Estimates, from a fitted model

# ML-estimated fundamental gap [eV]; ML-estimated melting point [K]; ML-estimated bulk modulus [gigapascals]
BiLiSe2 = 0.21, 1100, 40.4
O9P2SbSi = 5.26, 1200, 43.0
TlSn1.86Se0.2S3.8 = 1.76, 900, 26.7
CuMgC4Au4 = 1.67, 1100, 83
In0.81Sb1.19Te0.06 = 0.42, 720, 42.5
Na1.9Rb0.1HAsO4 = 4.94, 960, 40.3
CdAg2GeSe2S2 = 1.85, 1100, 52
Li0.9Na0.1CoO2 = 1.85, 1700, 160
Ag2TeSe3 = 1.21, 700, 28.3
HI0.94Cl0.06 = 4.60, 250, 7.2
Al8Sr4N15 = 3.68, 1900, 131
KH5O3 = 6.51, 490, 22.0
Sn0.95Sb0.05S2 = 2.11, 1000, 29.7
NiRbI3 = 1.48, 880, 15.7
Ag2BeSe2 (Immm, No. 71) = 1.53, 1200, 61
Mg0.1Ga1.9O3 = 5.08, 1900, 189
Ga0.85Zn0.15N = 3.15, 2100, 195
Sn0.9215Si0.0285In0.04Ga0.04Te = 0.36, 860, 34.6
Mo3CdF20 = 4.53, 420, 14.8
Y3Ag0.96Li0.04SrS7 = 2.32, 1600, 68
FeK3Sb6C6 = 1.44, 890, 27.8
Si0.99Ge0.01 = 1.11, 1600, 95
Ba0.3Ca0.7Cd2P2 = 1.47, 1300, 60
CuIn2S4 = 1.09, 1200, 69